MoS3 (molybdenum trisulfide) [P-1] / ML-HSE06 / estimated band gap: 1.46 eV
LaIr3C [Pm-3m], (110) face / ML-r2SCAN / surface energy γ: 1.40 J/m2
tetragonal LaCuOS(001) with a hexagonal LiPd(10-11) overlayer, coincidence cell 2 / ML-r2SCAN+rVV10 (remark: this method failed a lab check) / ideal work of separation: 1.94 J/m2
amorphous Si42In30B22P6 oxide / ML-r2SCAN+rVV10 (remark: a learned potential made the glass) / density: 3.55 g/cm^3
YCu4Ni2 [P42/mnm] / ML-r2SCAN / formation energy per atom: -0.16 eV atom⁻¹
Sc2Ni3Si [P63/mmc], (10-10) face / ML-r2SCAN / electron work function: 3.59 eV
Na6Ge2S7 [C2/c], (13-3) face, from the bulk band edges / ML-HSE06 / ionization energy: 5.58 eV
amorphous Si9As7Sb11Te59S14 / an ML model of a learned potential / density: 4.97 g/cm^3
Ca2Pt3ZnAs4 [P-4m2] / ML-r2SCAN / estimated band gap: 0.00 eV
Al alloyed with Nb (T = 550 K) / ML-r2SCAN / grain boundary segregation free energy: -0.38 eV
Li3InCu2Pt12 [P-3], (0001) surface / ML-r2SCAN / electron work function: 5.49 eV
FeAs2O4 [P42/mbc], (101) face, from the bulk band edges / ML-HSE06 / ionization energy: 5.36 eV
AuSi3P2 [P2/c] / ML-r2SCAN (remark: without LO-TO splitting) / highest Γ-point phonon frequency: 516 cm⁻¹
La8Zn7C8As [Cm] / ML-r2SCAN / electrical resistivity at 300 K: 122 μΩ·cm
KFe5Si2O12 [Pm] / ML-r2SCAN+U / electron effective mass m*: 14.5 mₑ
PbHfO3F [Pnma], at 300 K / ML-r2SCAN+rVV10 / k_L (no isotope scattering): 1.74 W/mK
CaGa [Pm-3m], point defect Va(Ca)^0, Ca-rich / ML-r2SCAN / ΔE_f: 1.85 eV
ZrW2–β-Ga2O3(100) interface / ML-r2SCAN with HSE06 band edges (remark: this method failed a lab check) / Schottky barrier Φ_n: 0.23 eV
glassy Fe57Nb22Co6P15 / ML-r2SCAN (remark: a learned potential made the glass; the modulus is about 15% above a fully relaxed glass's) / Young's modulus E: 151 GPa
amorphous Ge28Te62Ag10 / ML-r2SCAN+rVV10 (remark: a learned potential made the glass) / formation energy per atom: 0.07 eV atom⁻¹
junction between NaSbO3 and SrHf0.25Ti0.75O3, (001) orientation, at the in-plane lattice constant of KNbO3 / an ML model of a dielectric-dependent hybrid+SOC (remark: this method failed a lab check) / conduction band offset ΔE_c (positive if lower in NaSbO3): 1.59 eV
Rb2BaP4O12 [I-4], Rb and P on each other's sites, charge: 0 / ML-r2SCAN / antisite pair formation energy (nearby sites): 5.77 eV
KNpAuSe2S4 [Cmcm] / ML-DD-RSH-CAM with spin-orbit coupling / estimated band gap: 1.98 eV
CuIrS2 [P21/m] / ML-r2SCAN+rVV10 (remark: without LO-TO splitting) / highest Γ-point phonon frequency: 461 cm⁻¹
Y9Mn2CrSe3S14 [Pc], (101) face, from the bulk band edges / ML-HSE06 / ionization energy: 5.45 eV
amorphous Ta0.8Ti0.2O2.4 on a 4H-SiC substrate / ML-r2SCAN with hybrid band edges (remark: a learned potential made the glass; this method failed a lab check) / conduction band offset (Ta0.8Ti0.2O2.4 minus 4H-SiC): 0.19 eV
BiSbO3 [Pnma], (100) surface / ML-RPBE / DFT-RPBE adsorption energy E_ads of H: 0.97 eV
ZnTiO3 (zinc metatitanate) [P-1], T/K = 300 / ML-r2SCAN / k_L (no isotope scattering): 4.5 W/mK
InGeTe [R-3m] / ML-r2SCAN and r2SCAN+rVV10 / static k value: 12.8
Sc2Mo2C3 [P4/nmm] / ML-r2SCAN / estimated band gap: 0.00 eV
R-3c GaF3(10-14) on F-43m GaN(110) / ML-r2SCAN+rVV10 with HSE06 band edges / valence band offset ΔE_v (positive if lower in GaN): -4.04 eV
Na2HfGe2O7 [P-1], point defect Va(Na) / ML-DD-RSH-CAM (remark: further charges may be stable) / acceptor ionization energy (0/−): 2.36 eV